Surrogate-model predictions

1. monoclinic ZrO2, complex of a single Sc atom replacing Zr and Ba occupying one Zr site at nearest-neighbour separation: ML-estimated HSE06 (remark: shallow levels aren't counted) energy of the -1/-3 transition above the valence band top 2.02 eV
2. monoclinic HfO2, In_Hf-V_Hf pair: estimated HSE06 binding energy of the neutral pair 0.8 eV
3. GaAs in F-43m, substitutional Re on the Ga sublattice diffusing with a Ga vacancy carrying total charge +1, zinc-blende: surrogate r2SCAN kinetic barrier to long-range diffusion 2.37 eV
4. bulk 2H-WSe2, C_Se substitution next to a Zr atom occupying a W site: ML-estimated HSE06 (remark: shallow levels aren't counted) transition level above valence band (0/-1) 0.25 eV
5. β-Si3N4, complex of interstitial H and the Ag_Si substitutional defect at nearest-neighbour separation: ML-predicted HSE06 (remark: shallow levels aren't counted) -2/-4 ionization level above the VBM 5.33 eV
6. diamond (C), B_C-O_i pair: ML-predicted HSE06 binding energy with pair and constituents neutral 1.43 eV
7. diamond-cubic Ge, La_Ge substitutional defect adjacent to Si occupying one Ge site: ML-estimated HSE06 binding energy of the complex formed via La_Ge(0) + Si_Ge(0) → La_Ge–Si_Ge(0) 0.15 eV
8. BN in F-43m, substitutional I on the N site paired with Al occupying one B site at nearest-neighbour distance: estimated HSE06 (remark: shallow levels aren't counted) energy of the +1/0 transition above the valence band top 4.67 eV
9. wurtzite ZnO, interstitial Ge atoms in the 0 charge state: ML-estimated r2SCAN migration barrier 0.76 eV
10. quartz-type GeO2, interstitial Na beside Hf in place of one Ge atom: surrogate HSE06 (remark: shallow levels aren't counted) ε(+1/-1) above the valence band maximum 4.82 eV
11. α-quartz SiO2, one Y atom in place of a host Si atom and the Mg_Si substitutional defect on neighbouring sites: ML-estimated HSE06 association energy for Mg_Si(0) + Y_Si(-1) → Mg_Si–Y_Si(-1) 2.32 eV
12. zinc-blende BAs, complex of substitutional Si on the As sublattice and Y on the B site: ML-estimated HSE06 binding energy at E_F = mid-gap -0.05 eV
13. ZnTe in F-43m, mobile interstitial C with charge +2, zinc-blende: surrogate r2SCAN kinetic barrier to long-range diffusion 0.7 eV
14. monoclinic gallia, interstitial vanadium atom adjacent to Li at the Ga position: estimated HSE pair binding energy (Li_Ga^{2-} + vanadium_i^{3+} → (Li_Ga–vanadium_i)^{1+}, isolated defects minus complex) 3.68 eV
15. CdTe in F-43m, F migration by the interstitial mechanism, zinc-blende, charge +1: ML-r2SCAN migration barrier 0.75 eV
16. 3C-SiC, single Be atom replacing Si and a single B atom replacing Si side by side: ML-predicted HSE06 (remark: shallow levels aren't counted) transition level above valence band (0/-1) 0.49 eV